At the ML-r2SCAN level, the (100) surface of BiLiMgO6W [Pna21] shows an ionization potential of 6.83 eV.
At the ML-r2SCAN level, the (010) surface of calcium silicon nitride [Cmce] shows an ionization potential of 2.38 eV.
At the ML-r2SCAN level, the (001) surface of AgAuS3Te [P21/c] shows an ionization potential of 5.32 eV.
According to ML-r2SCAN+rVV10, the (0001) surface of SeTeTh [R3m] has an ionization potential of 6.07 eV.
At the ML-r2SCAN+U level, the (001) surface of Se3Te [P4/ncc] shows an ionization potential of 5.31 eV.
According to ML-r2SCAN, the (100) surface of As2Ba5O10 [P21] has an ionization potential of 3.63 eV.
According to ML-r2SCAN+rVV10, the (10-10) surface of Bi2Pb5S8 [P-3m1] has an ionization potential of 5.15 eV.
At the ML-r2SCAN+rVV10 level, the (141) surface of Cu2MoO4 [Ibam] shows an ionization potential of 5.56 eV.
According to ML-r2SCAN, the (01-12) surface of magnesium oxide [R3m] has an ionization potential of 5.44 eV.
According to ML-r2SCAN, the (010) surface of RbYHgSe3 [Cmcm] has an ionization potential of 3.31 eV.
According to ML-r2SCAN, the (201) surface of Al2Se4Sn [P-42m] has an ionization potential of 5.51 eV.
According to ML-r2SCAN+rVV10, the (100) surface of Ba9Hf2S2Se13Sn2 [P21/c] has an ionization potential of 4.29 eV.
At the ML-r2SCAN level, the (010) surface of Be2MgSe3 [Imm2] shows an ionization potential of 6.31 eV.
At the ML-r2SCAN+rVV10 level, the (10-12) surface of RbMgBr3 [P63/mmc] shows an ionization potential of 6.69 eV.
According to ML-r2SCAN, the (001) surface of K2O7Sn3 [Pnma] has an ionization potential of 5.35 eV.
According to ML-r2SCAN, the (0001) surface of Ca4Ta2O9 [P-3c1] has an ionization potential of 3.70 eV.